formula & theory & remark & n (λ = 633 nm) \\
\hline
amorphous 76Ta2O5·24Bi2O3 & ML-r2SCAN with HSE06's shift & a learned potential made the glass; this method failed a lab check & 2.185 \\
amorphous 89Al2O3·11B2O3 & ML-r2SCAN with HSE06's shift & a learned potential made the glass; this method failed a lab check & 1.657 \\
amorphous 37Ta2O5·42.5PbO·20.5P2O5 & ML-r2SCAN with HSE06's shift & a learned potential made the glass; this method failed a lab check & 1.978 \\
amorphous 43.8SnO2·18.3Ga2O3·37.9SiO2 & ML-r2SCAN with HSE06's shift & a learned potential made the glass; this method failed a lab check & 1.803 \\
amorphous 51.2HfO2·19Al2O3·29.8SiO2 & ML-r2SCAN with HSE06's shift & a learned potential made the glass; this method failed a lab check & 1.820 \\
amorphous In77Y23 oxynitride with 30% N & ML-r2SCAN with HSE06's shift & a learned potential made the glass; this method failed a lab check & 2.340 \\
amorphous 77.8HfO2·8.1Al2O3·9.7ZrO2·4.3SiO2 & ML-r2SCAN with HSE06's shift & a learned potential made the glass; this method failed a lab check & 2.035 \\
amorphous 40.8Y2O3·46.5HfO2·12.7BaO & ML-r2SCAN with HSE06's shift & a learned potential made the glass; this method failed a lab check & 1.992 \\
amorphous 53Y2O3·32Ta2O5·15Nb2O5 & ML-r2SCAN with HSE06's shift & a learned potential made the glass; this method failed a lab check & 2.076 \\
amorphous 50.5SiO2·41.9GeO2·7.5Al2O3 & ML-r2SCAN with HSE06's shift & a learned potential made the glass; this method failed a lab check & 1.542 \\
amorphous 62.6TiO2·27.5GeO2·9.9Nb2O5 & ML-r2SCAN with HSE06's shift & a learned potential made the glass; this method failed a lab check & 2.173 \\
amorphous H30N22Si19C29 at 1.943 g/cm³ & ML-r2SCAN with HSE06's shift & a learned potential made the glass; this method failed a lab check & 1.972 \\